Machine-learning estimates, not calculations

{"formula": "4H-silicon carbide", "sg": "P63mc", "case": "titanium–chlorine complex (Ti_C–Cl_C)", "xc": "ML-predicted HSE06", "remark": "shallow levels aren't counted", "transition level above valence band (0/-1) [eV]": 2.83}